Surrogate-model predictions

PtP$_{2}$(100)/Ba$_{3}$In$_{2}$O$_{6}$(001) was studied in ML-estimated r2SCAN+rVV10, where its interface separation energy equals 1.64 J/m².

Within ML-estimated r2SCAN+rVV10, P42/mnm GeO2(110) on Fm-3m PbS(100) is found to have an interface separation energy of 0.49 J/m².

Within ML-estimated r2SCAN+rVV10, Ir(111) on W-ended W2B(001) (CuAl2 structure) (remark: this method has passed no lab check, and failed one on pairs that react) is found to have a work of interfacial separation per unit area of 6.28 J/m².

Within ML-estimated r2SCAN+rVV10, LuPd(110)/YNi$_{2}$(100) is found to have an interface separation energy of 2.94 J/m².

a Zn(0001)/Ti-terminated CaTiO$_{3}$(010) (orthorhombic perovskite type) stack was studied in ML-estimated r2SCAN+rVV10 (remark: this method failed a lab check: a work of adhesion's change between two substrates), where its work of interfacial separation per unit area equals 0.7 J/m².

Within ML-estimated r2SCAN+rVV10, P-6m2 LiPd(10-10) on Cmcm Sr3Sn2O7(100) (remark: this method failed a lab check: work of separation) is found to have an interface separation energy of 1.17 J/m².

Pm-3n Nb3Ge(100) on Im-3m W(110) was studied in ML-estimated r2SCAN+rVV10, where its interface separation energy equals 4.63 J/m².

PrH$_{2}$(110)/WC(10$\bar{1}$1) was studied in ML-estimated r2SCAN+rVV10, where its interface separation energy equals 2.75 J/m².

Within ML-estimated r2SCAN+rVV10, Fm-3m YPo(100) on Amm2 BaTiO3(100) (remark: this method failed a lab check: work of separation) is found to have an interface separation energy of 1.43 J/m².

Hf(10$\bar{1}$1)/LaRhO$_{3}$(100) was studied in ML-estimated r2SCAN+rVV10 (remark: this method failed a lab check: work of separation), where its interface separation energy equals 5.64 J/m².

Within ML-estimated r2SCAN+rVV10, NiGe(101)/RbTmO$_{2}$(10$\bar{1}$4) (remark: this method failed a lab check: work of separation) is found to have an interface separation energy of 1.48 J/m².

Within ML-estimated r2SCAN+rVV10, IrO$_{2}$(100)/Cr$_{3}$Si(100) is found to have an interface separation energy of 4.69 J/m².

Within ML-estimated r2SCAN+rVV10, Ir(100)/Ge$_{2}$Sb$_{2}$Te$_{5}$(0001) (remark: this method failed a lab check: work of separation) is found to have an interface separation energy of 2.14 J/m².

Within ML-estimated r2SCAN+rVV10, CuAu(101)/ScB$_{12}$(111) is found to have an interface separation energy of 3.2 J/m².

Within ML-estimated r2SCAN+rVV10, NbSe$_{3}$(001)/MgI$_{2}$(0001) (remark: this method failed a lab check: work of separation) is found to have an interface separation energy of 0.21 J/m².

Within ML-estimated r2SCAN+rVV10, Mg(0001)/Ba$_{2}$BiSbO$_{6}$(10$\bar{1}$1) (remark: this method failed a lab check: work of separation) is found to have an interface separation energy of 1.1 J/m².